Estimated by a model fitted to DFT

I-4 ZnAl2Se4(100) on P63/mmc CuScO2(11-20) by surrogate r²SCAN+rVV10 → work of separation 0.5 J/m²
rock salt-type NaF (001) covered by Sc (0001) by surrogate r²SCAN+rVV10 (remark: this method failed a lab check: a work of adhesion's change between two substrates) → work of separation 0.5 J/m²
L12 HfIr3 (110) on a hexagonal Nb3S4 (10-10) substrate by surrogate r²SCAN+rVV10 → work of separation 2.8 J/m²
rutile RuO2 (110) on a spinel ZnAl2S4 (100) substrate by surrogate r²SCAN+rVV10 (remark: this method failed a lab check: work of separation) → work of separation 1.6 J/m²
tetragonal Ti5Te4 (110) on a trigonal Te (10-10) substrate by surrogate r²SCAN+rVV10 (remark: this method failed a lab check: work of separation) → work of separation 0.5 J/m²
Ti-terminated Mn5Si3-type Ti5Si3 (0001) covered by La (111) by surrogate r²SCAN+rVV10 (remark: this method has passed no lab check, and failed one on pairs that react) → work of separation 2.5 J/m²
hexagonal VP (10-10) on a rhombohedral Ga2O3 (10-11) substrate by surrogate r²SCAN+rVV10 (remark: this method failed a lab check: work of separation) → work of separation 1.5 J/m²
P4/nmm PrOI(001) on R-3m CuCrO2(1-102) by surrogate r²SCAN+rVV10 → work of separation 0.4 J/m²
tetragonal CrO2 (100) on a cubic Si (100) substrate by surrogate r²SCAN+rVV10 (remark: this method failed a lab check: work of separation) → work of separation 2.9 J/m²
rhombohedral NaScO2 (10-11) on a tetragonal PbTiO3 (100) substrate by surrogate r²SCAN+rVV10 → work of separation 1.3 J/m²
Cmcm ScGe(010) on P-3m1 SnSe2(0001) by surrogate r²SCAN+rVV10 (remark: this method failed a lab check: work of separation) → work of separation 1.6 J/m²
rock-salt HgPo (100) on a tetragonal V8N (100) substrate by surrogate r²SCAN+rVV10 → work of separation 2.9 J/m²
hexagonal Zr (0001) on a trigonal ZrS2 (0001) substrate by surrogate r²SCAN+rVV10 (remark: this method failed a lab check: work of separation) → work of separation 2.4 J/m²
monoclinic Ta2Te3 (20-1) on a fcc Pd (111) substrate by surrogate r²SCAN+rVV10 → work of separation 1.6 J/m²
cubic ZnSe (111)B on a tetragonal Th2N2Te (101) substrate by surrogate r²SCAN+rVV10 → work of separation 1.3 J/m²
tetragonal Hf2Ge (211) on a rhombohedral CsICl2 (01-12) substrate by surrogate r²SCAN+rVV10 (remark: this method failed a lab check: work of separation) → work of separation 2.1 J/m²
fcc Pd (110) on a tetragonal Nb5Se4 (110) substrate by surrogate r²SCAN+rVV10 → work of separation 2.4 J/m²
orthorhombic PtGe (001) on a trigonal Sm2O2S (01-11) substrate by surrogate r²SCAN+rVV10 (remark: this method failed a lab check: work of separation) → work of separation 0.9 J/m²
Fd-3m YIr2(110) on R-3c LaCuO3(10-14) by surrogate r²SCAN+rVV10 → work of separation 4 J/m²
I-4 ZnIn2Te4(100) on F-43m TiPtGe(100) by surrogate r²SCAN+rVV10 → work of separation 1.4 J/m²
GeO2 (0001) (quartz type) covered by Al (001) by surrogate r²SCAN+rVV10 (remark: this method failed a lab check: a work of adhesion's change between two substrates) → work of separation 0.3 J/m²
I4/mmm Pa(101) on Fd-3m LiZn(100) by surrogate r²SCAN+rVV10 → work of separation 2.8 J/m²
cubic AuZn (100) on a rhombohedral RbLaS2 (10-14) substrate by surrogate r²SCAN+rVV10 (remark: this method failed a lab check: work of separation) → work of separation 0.8 J/m²
SnO2-terminated cubic perovskite-type BaSnO3 (001) covered by Cu3Au (111) by surrogate r²SCAN+rVV10 (remark: this method failed a lab check: a work of adhesion's change between two substrates) → work of separation 1.4 J/m²